# Learned estimates of DFT results for possibly hypothetical materials (not first-principles results)

Task: estimate the ML-HSE06 result for the (001) surface plane of VBa2N3 in C2/c, #15 (from the bulk band edges).
Answer: ionization energy 4.08 eV

Task: estimate the ML model of a dielectric-dependent hybrid with spin–orbit coupling result for SrSnO3/KTaO3 on SrTiO3(001) (remark: this method failed a lab check).
Answer: hole barrier from the first layer into the second -0.37 eV

Q: What does ML-HSE06 give for Sc2NaSbO6 in R3, #146?
A: The predicted band gap is 5.45 eV.

Q: What does ML-r2SCAN give for SnAg6Sr2 in P-3m1, #164?
A: The plasma frequency is 4.06 eV.

Task: estimate the ML-r2SCAN result for KBC in P6_3/mmc, #194.
Answer: mean lattice thermal conductivity with one isotope of each element at 300 K by the Boltzmann equation in r2SCAN 61 W/(m K)

Q: What does ML-HSE06 give for AgZnP in F-43m, #216?
A: The predicted band gap is 0.09 eV.

Task: estimate the ML model of a dielectric-dependent hybrid with spin–orbit coupling result for BaZrO3/LaGa0.75Sc0.25O3 on BaZrO3(001) (remark: this method failed a lab check).
Answer: hole barrier from the first layer into the second -0.34 eV

Q: What does ML-r2SCAN give for SnNaAs in P6_3mc, #186?
A: The electronic permittivity is 10.5.

Q: What does ML-r²SCAN+rVV10 with HSE06 band edges give for the H interstitial (H_i) in SnCdP2 in I-42d, #122 (in the growth that favours it most) (remark: further charges may be stable)?
A: The formation energy with Fermi level in mid gap is 1.17 eV.

Task: estimate the ML-r²SCAN+rVV10 result for a film of Ta(110) on VN(110) (remark: this method failed a lab check).
Answer: work of separation 4.62 J/m²

Task: estimate the ML-r2SCAN result for the (010) surface of Ge3CAs2 in Immm.
Answer: adsorption energy of CO by r2SCAN -0.31 eV

Q: What does ML-r²SCAN+rVV10 give for Te11H14O5 in P2_1, #4?
A: The electron effective mass is 1.00 electron masses.

Q: What does ML-r2SCAN give for BiSrO2I in Pnma, #62?
A: The shear modulus is 18.8 GPa.

Q: What does ML-r2SCAN give for a crystalline Ni3Pt electrode on Al2O3 (remark: a learned potential made the glass)?
A: The unrelaxed work of separation is 1.29 J/m².

Q: What does ML-HSE06 with spin–orbit coupling give for the junction between In0.625Al0.375As0.4375P0.5625 and GaAs0.4375P0.5625, (110) orientation, at the in-plane lattice constant of GaAs (remark: this method failed a lab check)?
A: The hole barrier from the first layer into the second is -0.07 eV.

Q: What does ML-r²SCAN+rVV10 with HSE06 band edges give for a S vacancy (VS) in Cs3Te2S in P-62m, #189 (remark: further charges may be stable)?
A: The transition level above valence band (+1/0) is 0.26 eV.